Machine-learning estimates, not calculations

ML-estimated HSE run on CaF2 (Fm-3m), Cr migration by the interstitial mechanism, fluorite-type, charge +3 finished: migration barrier = 2.36 eV
estimated r²SCAN run on 3C-SiC, vanadium interstitial migration, 3+ charge state finished: migration barrier = 2.67 eV